compound & symmetry & system & theory & ionization potential (IP) [eV] \\
\hline
ZrGaF₇ & Pnma, #62 & (210)-oriented surface & ML-DFT (r2SCAN) & 9.93 \\
BiLiSe₂ & Pnma, #62 & (001)-oriented surface & ML-DFT (r2SCAN) & 5.81 \\
Ca2NBr & R-3m & (10-14) surface & ML-DFT (r2SCAN) & 3.81 \\
ThNaCsF₆ & P-3, #147 & (10-10)-oriented surface & ML-r²SCAN+rVV10 & 7.81 \\
CsLiMoO4 & P-1 & (011) surface & ML-DFT (r2SCAN) & 6.25 \\
AgGeF₃ & P2₁3, #198 & (111)-oriented surface & ML-r²SCAN+D4 & 6.47 \\
PdBe₂Y₂Po₂O₁₀ & P2/c, #13 & (120)-oriented surface & ML-r²SCAN+U & 5.10 \\
AlAsO₄ & Cmmm, #65 & (100)-oriented surface & ML-DFT (r2SCAN) & 8.14 \\
HfCaO₃ & R-3, #148 & (0001)-oriented surface & ML-DFT (r2SCAN) & 4.17 \\
Ta₂O₅ & Cmmm, #65 & (110)-oriented surface & ML-r²SCAN+rVV10 & 6.89 \\
LaN & Fm-3m, #225 & (100)-oriented surface & ML-DFT (r2SCAN) & 2.80 \\
Ba₃RbGe₂ClO₅F₄ & P-1, #2 & (001)-oriented surface & ML-DFT (r2SCAN) & 5.90 \\
Ac₂GeS₄ & R-3m, #166 & (10-11)-oriented surface & ML-r²SCAN+rVV10 & 5.19 \\
Ba2La2O5 & P-3m1 & (10-10) surface & ML-DFT (r2SCAN) & 3.78 \\
Pt₂KSe₃ & R3, #146 & (11-20)-oriented surface & ML-DFT (r2SCAN) & 4.76 \\
P₂O₅ & C2/m, #12 & (31-1)-oriented surface & ML-DFT (r2SCAN) & 9.45 \\